Compound  Space group  Case  Theory  Remark  Result
β-Al0.75Ga1.25O3/β-In0.25Ga1.75O3 on β-Al0.75Ga1.25O3(001)  -  -  an ML model of a dielectric-dependent hybrid+SOC  this method failed a lab check  VBO (β-Al0.75Ga1.25O3 − β-In0.25Ga1.75O3) -0.12 eV
AlGaN2(0001)/Nb3Au2 interface  -  -  ML-r²SCAN with HSE06 band edges  this method failed a lab check  Schottky barrier Φ_n 1.21 eV
tetragonal TiSi  I4/m  -  ML-DFT-r2SCAN  without LO-TO splitting  highest optical phonon frequency at Γ 449 1/cm
orthorhombic LaGa  Cmcm  neutral Ga vacancy, Ga-rich growth conditions  ML-DFT-r2SCAN  -  E_form 2.05 eV
orthorhombic CaZr2N3  Pnma  neutral N vacancy, N-rich growth conditions  ML-DFT-r2SCAN  -  E_form 3.77 eV
alpha-CdP2  -  C at the P position, in the growth limit that most favours this defect  ML-r²SCAN with HSE06 band edges  further charges may be stable  E_form (E_F at midgap) 2.13 eV
nickel containing dissolved osmium at 550 kelvin  -  -  ML-DFT-r2SCAN  -  Gibbs free energy of grain boundary segregation -0.15 eV
hexagonal Hf3GeN2  P63/mmc  neutral N vacancy, N-rich growth conditions  ML-DFT-r2SCAN  -  E_form 3.46 eV